## a-Sb-As-Te-Ge (18 at.% As, 16 at.% Te and 4 at.% Ge, balance Sb)
an ML model of a learned potential results
density ρ: 5.89 g/cc

## amorphous titanium silicon zirconium oxide (Ti0.45Si0.45Zr0.1O2)
ML-r²SCAN+rVV10 results
remark: a learned potential made the glass
density ρ: 3.15 g/cc

## monoclinic BaCaFe4Se8 (space group C2, no. 5)
ML-r²SCAN results
electronic part of the relative permittivity (εel): 8.1

## α-B6O(0001)/orthorhombic BaZnOS(011), lattice match 2
ML-r²SCAN+rVV10 with HSE06 band edges results
valence-band offset (film minus the substrate): -0.65 eV

## InxGa1−xP (x = 0.25)–In0.75Al0.125Ga0.125P heterointerface on a (110) GaSb substrate
ML-HSE06+SOC results
remark: this method failed a lab check
valence-band offset (first layer minus the second layer): 0.25 eV

## F-43m ZnSe(111)A on P213 RuSi(100)
ML-r²SCAN+rVV10 with HSE06 band edges results
valence-band offset (film minus the substrate): -0.85 eV

## trigonal MgZnSe2 (space group P3m1, no. 156)
ML-r²SCAN+rVV10 results
remark: without LO-TO splitting
highest phonon wavenumber at q = 0 (without LO–TO splitting): 303 1/cm

## SiOs2O6 (space group P42/mnm), (111) surface
ML-BEEF-vdW, on RPBE's structures results
ΔE_ads of O* (DFT, BEEF-vdW): 0.78 eV

## orthorhombic Y14Si3As5Se5S (space group Pmmm, no. 47)
ML-r²SCAN results
K0: 81 GPa

## tetragonal KNaBa4Ti4Ta2N12 (space group P4/nmm, no. 129)
ML-HSE results
estimated VBM–CBM gap: 1.39 eV

## CaF2 (space group Fm-3m)
ML-r²SCAN results
αV/3 at 300 K: 18.4 ×10⁻⁶ K⁻¹

## triclinic C7H14AtIO (space group P-1, no. 2)
ML-r²SCAN+rVV10 results
effective mass of electrons: 3.3 m₀

## orthorhombic Pr2YAl6Ga3O18 (space group Pnma, no. 62)
ML-HSE results
electronic part of the relative permittivity (εel): 3.58

## amorphous Sb13Te75Se12
ML-r²SCAN+rVV10 results
remark: a learned potential made the glass
Young's modulus E: 19.5 GPa

## tetragonal ZnF2(110)/rhombohedral AlF3(11-20) interface, lattice match 2
ML-r²SCAN+rVV10 results
remark: this method failed a lab check
interfacial work of separation: 1.45 J/m²

## hexagonal Ca4Ta2O9(11-20) (space group P6_3/m, no. 176), from the bulk band edges
ML-HSE results
VBM depth below vacuum: 6.06 eV